Estimates only: a machine-learned model predicted what each named method would give, and no value below is a calculation or measurement. Some random noise has been added.

Here the complex binding energy (sum of the two neutral formation energies minus that of the neutral pair) for the Li_Zn substitutional defect immediately neighbouring a single Sc interstitial in ZnS (F-43m) is given by ML-estimated HSE06 as 4.01 eV.
Checked the ML-estimated r2SCAN best-site segregation energy for one Na atom in an interstitial position at the interface that Si(001) forms with Ca (fcc) (remark: an idealized interface) and got -0.80 eV.
Next is the nearest-neighbour pair of the Cl interstitial and the Co-on-In substitution in In0.5Ga0.5As, with In and Ga in alternate (001) planes (the real alloy is mostly random) (remark: all defects neutral), where ML-estimated HSE06 puts the pairwise binding energy at about 0.3 eV.
The impurity-modified work of separation for TaN-ended ε-Fe2N-type Ta2N(11-21) coated with In(101), with O at an areal density of 5.9 nm^-2 at the boundary (remark: this method has passed no lab check, and failed one on pairs that react), according to ML-estimated r2SCAN+rVV10, is 0.9 J/m².
The entry for Zn occupying one Si site at the boundary between Si(001) and a film of Ca5Ge3 (relaxed from COD 1525750) (remark: an idealized interface) records the ML-estimated r2SCAN bulk-to-interface segregation energy as -2.0 eV.
Turning to W on SiGe(110) with the Hf interstitial at the interface (remark: an idealized interface), the ML-estimated r2SCAN dopant segregation energy (positive if the dopant prefers the semiconductor interior to every interface site) amounts to about -3.3 eV.
ML-estimated r2SCAN predicts the film-substrate work of separation (including relaxation, with the impurity remaining on the surface where it is more stable) for the Cu(111)/Ga2O3(010) (β-gallia structure) interface with S at a coverage of 3/4 ML (remark: not checked against measurements) to be about 0.31 J/m2.
The ML-estimated HSE06 data give the pair binding energy (energy of the isolated neutral defects minus that of the neutral pair) for the 1NN complex of Ag at an interstitial site with one S atom in an interstitial position in wurtzite GaN as about 2.01 eV.
ML-estimated r2SCAN | CuPd(110) deposited over an amount of F equivalent to 0.58 ML on anti-anatase-type Mo2N(001) (remark: not checked against measurements) | relaxed work of adhesion | 0.7 J/m²
